Sc5ZnAs4 (space group P4/mmm, tetragonal) was studied in ML-r2SCAN, where its interband ε2 (1.25 eV) equals 15.
Ba2Ir4Bi3 (space group Cmce, orthorhombic) was studied in ML-r2SCAN, where its interband ε2 (5 eV) equals 9.
Within ML-r2SCAN, Cs3RbCl4O12 (space group Pmn21, orthorhombic) is found to have a strongest infrared line's intensity of 1723 km/mol.
Within ML-r2SCAN, Nb3ZnC (space group Pm-3m) is found to have a lowest plasmon of 18 eV.
Within ML-r2SCAN, BaRhIrAs2 (space group I-4m2, tetragonal) is found to have a plasmonic quality −ε1/ε2 at 633 nm of 0.0.
Li2Sn3(CO3)3F2 (space group P21, monoclinic) was studied in ML-r2SCAN+rVV10, where its vibrational free energy (1000 K) equals -196 meV/atom.
Within ML-r2SCAN+rVV10, hafnium tritelluride (space group P21/m, monoclinic) is found to have a rms Fermi velocity of 7.0 ×10⁵ m/s.
Within ML-r2SCAN+rVV10, Hg7Cd24NiTe32 (space group P-43m, cubic) is found to have a lead of parallel spins over the best other order of -5 meV per magnetic atom.
MgZn2O3 (space group Immm, orthorhombic) was studied in ML-r2SCAN+U shifted to the HSE06 gap, where its refractive index at long wavelengths equals 1.9.
Within ML-r2SCAN+U and HSE06, škáchaite (CaCo(CO3)2) is found to have a strongest infrared line's intensity of 6135 km/mol.
Ca9Mg4TaTi12Pt17 (space group P-6m2) was studied in ML-r2SCAN, where its Young's modulus equals 102 GPa.
Within ML-r2SCAN and HSE06, La3GaO6 (space group Cmc21, orthorhombic) is found to have a largest clamped film e31f of 0.30 C/m².
SrBi2F8 (space group P4/mmm, tetragonal) was studied in ML-r2SCAN, where its hole mass (along c) equals 2.3 m_e.
Within ML-r2SCAN+rVV10, antiperovskite Na3OI is found to have a bulk over shear modulus of 1.3.
Within ML-r2SCAN+rVV10, La2Ga2As (space group C2/m, monoclinic) is found to have an absorption of a small sphere in water (700 to 1350 nm) of 6.0 μm²/μm³.
Zn4Te3S (space group Pmn21) was studied in ML-r2SCAN+rVV10, where its vibrational free energy (200 K) equals -2 meV/atom.
Within ML-r2SCAN+rVV10, Be3Ge6Sb4As2 (space group P-1) is found to have a vibrational free energy (600 K) of -127 meV/atom.
gallium niobate (space group C2/m, monoclinic) (at a temperature of 300 K) was studied in ML-r2SCAN, where its isochoric heat capacity equals 2.5 MJ/(m³ K).
NiCr2MoO6 (space group R3, rhombohedral) was studied in ML-r2SCAN+U, where its hydrostatic bulk modulus equals 214 GPa.
Within ML-r2SCAN, plutonium dioxide (space group P4/nmm, tetragonal) is found to have a sunlight absorbed by an opaque piece of 76 %.
Within ML-r2SCAN, a-Fe0.69B0.27P0.04 (remark: a learned potential made the glass) is found to have a mean coordination of 12.
Cu2HgSnTeSe3 (space group Cm) was studied in ML-HSE06+D3, where its estimated band gap with spin-orbit coupling equals 0.3 eV.
WNi2Be (space group Fm-3m) was studied in ML-r2SCAN, where its reflectance (633 nm) equals 48 %.
Within ML-r2SCAN+U and HSE06, CaTi4Mn3C8O24 (space group P2, monoclinic) is found to have a total infrared intensity of 39684 km/mol.